Estimates, from a fitted model

Columns: ML-estimated a-axis lattice constant [ångströms]; ML-estimated enthalpy of formation ΔH_f [eV/atom]; ML-estimated thermal conductivity λ [W/(cm K)]; ML-estimated volume per atom [Å³ per atom]; ML-estimated melting temperature [kelvins]
RbTbO2 [R-3m, rhombohedral] = 3.450 -3.00 0.0322 17.31 2109
In2NiZn [Pm-3m, cubic] = 5.413 -0.22 0.431 18.24 921
Cu3Y7BrO13 [F-43c] = 5.116 -3.05 0.0436 13.15 1963
PrPt2B2 [P4/nmm] = 4.055 -0.74 0.146 14.73 1885
Tm2C3N6 [R-3c, rhombohedral] = 7.33 -0.82 0.055 14.98 1513
AgWF6 [R-3, rhombohedral] = 6.016 -2.27 0.0094 16.14 605
RbMn13 [Fm-3c, cubic] = 9.27 0.04 0.0374 14.89 1421
Rb2TeMo3O12 [P31c, trigonal] = 7.45 -1.95 0.0112 15.75 972
Hf0.2Cr0.8B2 [P6/mmm, hexagonal] = 3.577 -0.51 0.332 8.15 2524
Eu(BH)2 [P-3m1] = 4.039 -0.55 0.091 11.01 1368
BaTaBiO [P4/nmm, tetragonal] = 4.281 -1.54 0.0228 23.7 1689
RbICl [I4/mmm] = 5.603 -1.43 0.0060 39.3 549
Ca3MnON2 [P4/mmm, tetragonal] = 4.108 -1.62 0.0346 15.10 1728
InLaAg [P-62m, hexagonal] = 7.87 -0.48 0.075 25.6 1252
Na0.09K2.91ZnH5 [I4/mcm, tetragonal] = 8.15 -0.31 0.0183 17.71 693
La2.3Ce0.7InP0.92 [Pm-3m, cubic] = 5.544 -0.93 0.0290 30.0 1605
Er2Al4CoGe2 [I4/mmm, tetragonal] = 4.119 -0.67 0.188 18.19 1504
LiFeAs2H2S6 [I-42d] = 9.42 -0.44 0.0143 19.19 709
Sr7Al13 [P-3m1, trigonal] = 6.45 -0.28 0.214 25.2 1256
MgTaB4 [P6/mmm, hexagonal] = 3.167 -0.55 0.68 9.13 2578
FeBiCl4O [I-4] = 9.02 -1.19 0.0090 24.3 595
hexagonal terbium trihydride = 6.199 -0.62 0.060 9.82 1374
Ti0.8V0.2S [P6_3/mmc, hexagonal] = 3.686 -1.44 0.0440 15.00 2033
Mn2ZnSb [F-43m, cubic] = 5.108 -0.13 0.089 18.13 1093